formula; symmetry; case; functional; result
Bi10Te3 (11-20) surface; R-3m; -; an ML model of the study of adsorption in HSE06+D4 (starting from r2SCAN's structures); HSE06-D4 adsorption energy of NH3 -0.55 eV
Cl2CuGd2LaO4 (010) surface; C222; -; ML-RPBE; Ead of O using RPBE 1.80 eV
Cd2HgNi3 (101) surface; I41/amd; -; ML-DFT (r2SCAN); DFT-r2SCAN adsorption energy of atomic hydrogen -0.61 eV
Sc2Se3; Fddd; (102) surface; an ML model of the study of adsorption in HSE06+D4 (starting from r2SCAN's structures); adsorption energy ΔE_H calculated with HSE06+D4 0.74 eV